the junction between PbZr0.25Sn0.75O3 and LaScO3 on KTaO3(001) was studied in an ML model of a dielectric-dependent hybrid + spin-orbit coupling (remark: this method failed a lab check), where its electron barrier from the first layer into the second equals 2.40 eV. Within an ML model of a dielectric-dependent hybrid + spin-orbit coupling, the junction between β-Al0.75In0.5Ga0.75O3 and β-In0.25Ga1.75O3 on β-Al0.75In0.25GaO3(−201) (remark: this method failed a lab check) is found to have an electron barrier from the first layer into the second of -0.25 eV.